Approximate values: calculated results with some random noise added.

The approximate DFT-HSE06 value of the metastable (2-/3-) thermodynamic transition level above the valence band edge for a defect pair of Mg replacing Al and a vacancy on the La sublattice in rhombohedral perovskite lanthanum aluminum oxide is about 0.86 eV.
Going by approximate DFT-r2SCAN, the lowest obtained energy ΔE_min at 3.61 Å defect spacing and charge +2, measured from the closest-pair configuration for B on Si's site next to F on C's site in 4H-SiC (P63mc) should be 1.84 eV.
The table lists the approximate HSE06 + spin-orbit coupling energy change on segregation from the bulk for the Sb dopant occupying Si site 2 in layer 3 of an amorphous Ti0.50(Si,Ge)0.50 contact to Si0.5Ge0.5 (2 Ge and 2 Si nearest neighbors, sample 12) as about -1.07 eV.
Note that the approximate HSE06 + spin-orbit coupling energy change on segregation from the bulk for Si-site Ga at the junction of amorphous Ti0.50Si0.50 with Si (sample no. 14, layer 2, site no. 3, local environment: 2 Ti, 4 Si) is -1.76 eV.
In the case of Nb on Ti's site next to a vacancy of Ti in anatase TiO2 (I41/amd), the metastable (2-/3-) thermodynamic transition level below the conduction band edge from approximate DFT-HSE06 is about 2.4 eV.
In the case of As on C's site next to Mg on C's site in C (Fd-3m), the complex binding energy (neutral defects, energy cost of separating the pair) from approximate DFT-HSE06 is about 5.07 eV.
Entry for SrCaSn (001) grown on silver cobalt oxide (0001): approximate r²SCAN+rVV10 with HSE06 band edges E_v(SrCaSn) - E_v(AgCoO2) = 0.8 eV.
What does approximate DFT-HSE06 give for the complex binding energy (Hf_Al^+ + V_La^2- -> (Hf_Al-V_La)^-, energy cost of separating the pair) of a defect pair of Hf replacing Al and a vacancy on the La sublattice in rhombohedral lanthanum aluminum oxide? 0.8 eV.
The approximate DFT-r2SCAN prediction for the upper bound on the 3D migration barrier of interstitial P (P_i) diffusion in ZrSiO4 (zirconium orthosilicate) (#141, zircon-type, charge state +5) (remark: r2SCAN's barrier changed by -0.30 eV from the smaller supercell to the larger, so it may not be converged in the cell's size; In r2SCAN a form with the displaced host atom further from the guest, or the host further rearranged, lies up to 0.6 eV below the lowest compact form) is about 1.39 eV.
Approximate r²SCAN+rVV10 with HSE06 band edges barrier height Φ_Bp for the TmIn3 (110)/lanthanum chromite (100) interface (remark: this method failed a lab check: a barrier's change between two metals on one substrate; 4f levels left out): about 2.57 eV.
In the approximate DFT-r2SCAN description of the Ti–vacancy pair moving on the W sublattice in W (wolfram) (#229, bcc), the highest TS energy among impurity hops is 1.0 eV.
With exchange and correlation described by approximate DFT-r2SCAN, the ΔE_seg (In0.5Ga0.5P bulk → interface) for F_i at the In0.5Al0.5P/In0.5Ga0.5P(001) heterointerface (incorporated dose: 0.78x10^14 at/cm2) is -0.5 eV.
The complex binding energy (neutral defects, energy cost of separating the pair) obtained with approximate DFT-HSE06 for a defect pair of F replacing O and Hf replacing Si in alpha-quartz silicon dioxide (#154) (remark: the host may rearrange around F_O(0)) is 0.43 eV.
The E_c(In0.75Ga0.25As) - E_c(In0.9375Ga0.0625As) that approximate HSE06 + spin-orbit coupling assigns to the InxGa1−xAs (x = 0.9375)/InxGa1−xAs (x = 0.75) heterojunction grown on InP(001) is about 0.1 eV.
The approximate DFT-r2SCAN result for the ΔE_seg (Si0.75Ge0.25 bulk → interface) of Sb in place of Ge or Si at the interface of Si on Si0.75Ge0.25(001) (0.83×10¹⁴ per cm²) (remark: the alloy is an ordered stand-in) is 0.07 eV.
The metastable (5+/4+) thermodynamic transition level below the conduction band edge obtained with approximate DFT-HSE06 for C on O's site next to Lu on Hf's site in monoclinic HfO2 (P21/c) (remark: the host may rearrange around C_O–Lu_Hf(+5); C_O–Lu_Hf(+5) may not be converged) is 2.7 eV.
Result for a Σ5(310) grain boundary in Co with C in hole 1, approximate r²SCAN (VASP) level, mean segregation energy ΔE_seg per point defect: about -1.00 eV.
The table lists the approximate DFT-r2SCAN energy difference ΔE for Ge-site substitution in the first Ge atomic layer, measured from the main interface site for the GaAs/Ge(110) heterojunction with Bi replacing an interfacial Ge atom (incorporated dose: 1.46x10^14 at/cm2) as -0.04 eV.
